crystal & symmetry & case & functional & c-axis lattice thermal conductivity [W/mK] \\
\hline
LuO2 & C2/c & at 300 K & ML-r2SCAN meta-GGA & 16.3 \\
KMg3P5 & P42/n & at 300 K & ML-r2SCAN meta-GGA & 1.91 \\
FeCrO3 & No. 155 & T = 300 K & ML-r2SCAN+U & 20.1 \\
Ba4SeS3 & P2/c & at 300 K & ML-r2SCAN meta-GGA & 4.9 \\
HScO2 & No. 166 & T = 300 K & ML-r2SCAN meta-GGA & 9.3 \\
CrNO4 & Cmmm & at 300 K & ML-r2SCAN+U & 40 \\
Sr2Li3H3F10 & I-4m2 & at 300 K & ML-r2SCAN meta-GGA & 1.50 \\
NaH8C8IN6 & No. 51 & T = 300 K & ML-r2SCAN+rVV10 & 0.99 \\